# Machine-learning estimates (not simulated directly)

ML-r2SCAN+rVV10 predicts that Sr₆Cu₆MoBr₄O₁₂ [#4] has a valence-band hole effective mass of 2.53 m₀.

ML-r2SCAN+rVV10 gives AsPO₂F₆ [#2] a valence-band hole effective mass of 14.2 m₀.